The following values are all machine-learning estimates of the named functional's results, rather than calculations or measurements. Some random noise has been added.

The surrogate r2SCAN prediction for the separation energy per unit area (after relaxation, impurity kept on the side that minimizes the energy) of an interface holding 4.8 atoms of B per square nanometre between Au (001) and rutile-type ZnF<sub>2</sub> (110) (remark: not checked against measurements) is about 0.36 J m-2.
Evaluating the interfacial dopant segregation energy for substitutional Sn at the interface between Sn (white tin) and Ge (111) (remark: an idealized interface) with surrogate r2SCAN gives about -0.3 eV.
For a system consisting of the Sn3AlV cluster in Si (elemental silicon), the surrogate HSE06 total binding energy (fully separated minus clustered, neutral charge states throughout) is about 3.60 eV.
System: P on S's site next to Zn on Mo's site in 2H-MoS2 (P63/mmc); functional: surrogate HSE06; E_bind (energy released on pairing) for neutral defects: 0.42 eV.
Entry for Ga on Zr's site next to interstitial Co in monoclinic ZrO2 (P21/c): surrogate HSE06 pair binding energy for neutral pair from neutral constituents (positive = bound) = 4.9 eV.
